Estimated by a model fitted to DFT

MgF<sub>2</sub> (100) (rutile type)/Au (001) interface; ML-r2SCAN+rVV10 (remark: this method failed a lab check: a work of adhesion's change between two substrates); work of separation (WoS): 0.36 J m⁻²
hexagonal WC (10-10)/L-Mg<sub>2</sub>NF (001); ML-r2SCAN+rVV10 (remark: this method failed a lab check: work of separation); work of interfacial separation: 1.38 J m⁻²
β-ThCl<sub>4</sub> (101)/cubic KCl (100); ML-r2SCAN+rVV10; work of interfacial separation: 0.21 J m⁻²
Pm-3m PrB6(111) on P21/c MoO2(100); ML-r2SCAN+rVV10; work of interfacial separation: 1.83 J m⁻²
fcc Ag (110)/L21 Co<sub>2</sub>FeAl (111); ML-r2SCAN+rVV10; work of interfacial separation: 2.72 J m⁻²
orthorhombic ScGe (010)/AuCu3-type TmIn<sub>3</sub> (110); ML-r2SCAN+rVV10; work of interfacial separation: 1.61 J m⁻²
orthorhombic ZrTe<sub>5</sub> (010)/orthorhombic Cs<sub>2</sub>S<sub>3</sub> (110); ML-r2SCAN+rVV10 (remark: this method failed a lab check: work of separation); work of interfacial separation: 0.23 J m⁻²
cubic Co<sub>2</sub>MnGa (111)/trigonal MgO<sub>2</sub>H<sub>2</sub> (0001); ML-r2SCAN+rVV10 (remark: this method failed a lab check: work of separation); work of interfacial separation: 0.62 J m⁻²
C15 HfMo<sub>2</sub> (110)/orthorhombic MgSiN<sub>2</sub> (010); ML-r2SCAN+rVV10 (remark: this method failed a lab check: work of separation); work of interfacial separation: 2.78 J m⁻²
hexagonal Zr<sub>5</sub>Al<sub>3</sub>C (10-10)/cubic LaCd (100); ML-r2SCAN+rVV10; work of interfacial separation: 2.34 J m⁻²
tetragonal TiAl<sub>3</sub> (112)/rhombohedral ZnPdF<sub>6</sub> (01-12); ML-r2SCAN+rVV10 (remark: this method failed a lab check: work of separation); work of interfacial separation: 4.91 J m⁻²
cubic BaSe (100)/chalcopyrite AgAlTe<sub>2</sub> (101); ML-r2SCAN+rVV10; work of interfacial separation: 0.47 J m⁻²
Fm-3m Fe3Al(100) on Cmcm NiB(010); ML-r2SCAN+rVV10; work of interfacial separation: 4.35 J m⁻²
P-3m1 CaI2(0001) on Fm-3m Rb2PtCl6(111); ML-r2SCAN+rVV10; work of interfacial separation: 0.16 J m⁻²
η′-Cu<sub>6</sub>Sn<sub>5</sub> (001)/orthorhombic Pd<sub>3</sub>S (001); ML-r2SCAN+rVV10; work of interfacial separation: 2.64 J m⁻²
Pm-3m PrCd(100) on Pbcn W2C(010); ML-r2SCAN+rVV10; work of interfacial separation: 3.74 J m⁻²
cubic Pd<sub>3</sub>Sn (110)/orthorhombic Ru<sub>5</sub>Si<sub>3</sub> (110); ML-r2SCAN+rVV10; work of interfacial separation: 4.21 J m⁻²
C15 HfMo<sub>2</sub> (100)/cubic Sr<sub>3</sub>SnO (100); ML-r2SCAN+rVV10; work of interfacial separation: 2.67 J m⁻²
tetragonal VNi<sub>3</sub> (112)/monoclinic Cu<sub>2</sub>GeSe<sub>3</sub> (010); ML-r2SCAN+rVV10 (remark: this method failed a lab check: work of separation); work of interfacial separation: 2.5 J m⁻²
P4132 Mo3Al2C(100) on Fm-3m MgO(100); ML-r2SCAN+rVV10 (remark: this method failed a lab check: work of separation); work of interfacial separation: 1.54 J m⁻²
Pmn21 WTe2(001) on Pm-3m CoGa(110); ML-r2SCAN+rVV10; work of interfacial separation: 0.69 J m⁻²
cubic TmAu (100)/marcasite-type NiSb<sub>2</sub> (101); ML-r2SCAN+rVV10; work of interfacial separation: 2.42 J m⁻²
cubic YPt<sub>3</sub> (100)/orthorhombic PtSi (011); ML-r2SCAN+rVV10; work of interfacial separation: 3.92 J m⁻²
rhombohedral KErS<sub>2</sub> (10-14)/tetragonal CuGaTe<sub>2</sub> (110); ML-r2SCAN+rVV10; work of interfacial separation: 0.47 J m⁻²